Approximate values from a learned model for possibly hypothetical materials

We ran ML-r2SCAN meta-GGA on SnBiPWO8 [P21, #4] (temp. 300 K) and found that its median mean free path of heat carriers is 5.9 nm.
We ran ML-r2SCAN meta-GGA on LaBiO3 [Pbcm, #57] (temp. 300 K) and found that its median mean free path of heat carriers is 21.8 nm.
When KErNpCl5F4 [I4/mmm] (at 300 K) is calculated with ML-r2SCAN+rVV10, the median mean free path of heat carriers is 6.0 nm.
We ran ML-r2SCAN+U on Co2NiPdO6 [P21/c, #14] (temp. 300 K) and found that its median mean free path of heat carriers is 53 nm.
When RuSeS [P213] (at 300 K) is calculated with ML-r2SCAN meta-GGA, the median mean free path of heat carriers is 85 nm.
We ran ML-r2SCAN+rVV10 on CsTmS2 [R-3m, #166] (temp. 300 K) and found that its median mean free path of heat carriers is 25.0 nm.
We ran ML-r2SCAN meta-GGA on NaSn4(AsO4)6 [P-1, #2] (temp. 300 K) and found that its median mean free path of heat carriers is 10.7 nm.
We ran ML-r2SCAN meta-GGA on MnP3O9 [C2221] (at 300 K) and found that its median mean free path of heat carriers is 9.8 nm.